Estimates, from a fitted model

Columns: ML-estimated electrical resistivity [μΩ cm]; ML-estimated Young's modulus [GPa]; ML-estimated melting point [kelvins]; ML-estimated rigidity modulus [GPa]
Dy3Co4Si4 72 199 1788 79
Co5Pb2ScYb2 73 113 1362 43
DyPt2Sn 39.4 136 1924 49
CoAu 17.2 145 1388 53
BaCuSe3 157 42.4 1106 16
SrAlRu 84 71 1296 28
Fe4Si2Yb 185 171 1575 65
DyGa4Co 29.4 151 1253 60